1. K3PO3Te in P21/m, O vacancy, in the growth that favours it most: ML-r2SCAN with HSE06 band edges (remark: further charges may be stable) defect formation energy at mid-gap 0.8 eV
2. film of body-centered cubic Ta(100) on yellow TlI(010): ML-r2SCAN+rVV10 with HSE06 band edges (remark: this method failed a lab check) Φ_Bn 0.5 eV
3. amorphous Zr0.38Y0.31Hf0.31O1.85: ML-r2SCAN+rVV10 (remark: a learned potential made the glass) Young's modulus 134 GPa
4. Bi2MnPdO6 in R3: ML-r2SCAN+U average linear thermal expansion coefficient at 300 K 9 ppm/°C
5. GdOF in P4/nmm, vacancy on the oxygen sublattice (V_{O}): ML-HSE06 (remark: further charges may be stable) (0/1−) level relative to the valence band maximum 5.8 eV
6. SrRh4Al8 in I4/mmm: ML-r²SCAN bulk modulus B_0 134 GPa
7. EuLaO3 in P-1: ML-r²SCAN predicted energy gap 0.5 eV
8. Pt(111) on GeO2(110) (rutile structure): ML-r2SCAN+rVV10 with HSE06 band edges Φ_Bn 1.0 eV
9. Bi6Sb6WO21 in P21: ML-r2SCANh ε_s 28
10. LaRuRh2B in P4/mmm: ML-r²SCAN bulk modulus B_0 187 GPa
11. Y2NbAsAu6C3 in P3m1: ML-r²SCAN plasma energy 3.5 eV
12. Nb11Tc7O52 in P3, oxygen interstitial (O_{i}), in the growth limit that most favours this defect: ML-r2SCAN with HSE06 band edges (remark: further charges may be stable) defect formation energy at mid-gap 1.8 eV
13. K3Ag2 in C2/c: ML-r²SCAN average linear thermal expansion coefficient at 300 K 31 ppm/°C
14. amorphous Ba0.7Nb0.3O1.45: ML-r²SCAN (remark: a learned potential made the glass) static relative permittivity 16
15. Mg8HgCd3S12 in P1, neutral vacancy on the cadmium sublattice (V_{Cd}), Cd-rich: ML-r2SCAN+rVV10 formation energy 4.3 eV
16. MgZn7O8 in Cm, substitutional lithium impurity at the zinc site (Li_{Zn}): ML-r2SCAN with HSE06 band edges (remark: further charges may be stable) (0/1−) level relative to the valence band maximum 0.6 eV